These calculated values have been blurred a little, so none is exact.

In the case of substitutional Bi on Ge or Si sites at the Si0.5Ge0.5/Ge(001) interface (1.55 × 10¹⁴ atoms per square centimeter) (remark: the alloy is an ordered stand-in), the interfacial segregation energy (Ge bulk reference) from approximate r²SCAN is about -0.12 eV.
In the case of Zn in place of Ge or Si at the interface of Si0.5Ge0.5 on Si(111) (1.95×10¹⁴ per cm²) (remark: the alloy is an ordered stand-in), the interfacial segregation energy (Si bulk reference) from approximate r²SCAN is about -0.4 eV.
For Sn_Ge or Sn_Si at the Ge/Si0.25Ge0.75(001) heterointerface (1.59 × 10¹⁴ atoms per square centimeter) (remark: the alloy is an ordered stand-in), we find the approximate r²SCAN interfacial segregation energy (Ge bulk reference) to be -0.10 eV.
In this work, the energy to transfer the dopant from the Si0.5Ge0.5 interior to the interface for an interstitial H atom at the Si0.5Ge0.5-on-Si(110) interface (0.6 × 10¹⁴ atoms per square centimeter) (remark: the alloy is an ordered stand-in) at the approximate r²SCAN level is 0.04 eV.
What does approximate HSE give for the interfacial segregation energy (Si bulk reference) of the Si/Si0.75Ge0.25(001) heterojunction with Li incorporated interstitially at the interface (1.66 × 10¹⁴ atoms per square centimeter) (remark: the alloy is an ordered stand-in)? about -0.08 eV.
The interfacial segregation energy (Si bulk reference) for Ga in place of Ge or Si at the interface of Si0.5Ge0.5 on Si(001) (1.69×10¹⁴ per cm²) (remark: the alloy is an ordered stand-in), according to approximate HSE, is about -0.37 eV.
Here the interfacial segregation energy (Si bulk reference) for an interstitial Na atom at the Si0.5Ge0.5-on-Si(111) interface (1.95 × 10¹⁴ atoms per square centimeter) (remark: the alloy is an ordered stand-in) is given by approximate r²SCAN as about -0.23 eV.
We report the approximate r²SCAN energy to transfer the dopant from the In0.25Ga0.75As interior to the interface for magnesium sitting on gallium or indium sites where the In0.25Ga0.75As layer meets the underlying GaAs(001) (0.78 × 10¹⁴ atoms per square centimeter) as 0.0 eV.
